| formula | symmetry | system | theory | result |
|---|---|---|---|---|
| La4ThBi5 | I4/m | (001) surface | ML-DFT (r2SCAN) | surface energy per unit area 0.5 J/m2 |
| Ga2Co3Ni3Pt8 | C2/c | - | ML-DFT (r2SCAN) | predicted Eg 0.0 eV |
| YNiSi2 | R-3m | (10-14) surface | ML-DFT (r2SCAN) | vacuum work function 4.0 eV |
| LaTiSbO6 | #15 | - | ML-r²SCAN, quasi-harmonic to first order | αV/3 at 300 K (r2SCAN) 5 10⁻⁶/K |